* anti-rutile-structured Ti2N (111)–Al (001) interface: ML-r2SCAN+rVV10 (remark: this method failed a lab check) separation work 2.44 J m-2
* BiTeS4 in P1, No. 1: ML-HSE06 predicted band gap Eg 1.53 eV
* Pt4Sb in I4/m, No. 87: ML-r²SCAN plasma energy 4.51 eV
* crystalline HfAlC2 gate electrode on a-HfO2: ML-r²SCAN (remark: a learned potential made the glass; this method failed a lab check) Φm,eff 3.63 eV
* Ba2ZrTiS6 in Cm, No. 8: ML-r²SCAN (remark: without LO-TO splitting) highest Γ-point phonon frequency 412 cm^-1
* CoFeRh4S8 in P1: ML-HSE06 predicted band gap Eg 0.95 eV
* a-Al0.9In0.1O0.91N0.39/1L-WSe2 stack: ML-r2SCAN with hybrid band edges (remark: a learned potential made the glass; this method failed a lab check) conduction-band offset ΔEc (Al0.9In0.1O0.91N0.39 relative to WSe2) 0.48 eV
* Sr7LiCe2Th4As13 in Cm, No. 8: ML-r²SCAN predicted band gap Eg 0.67 eV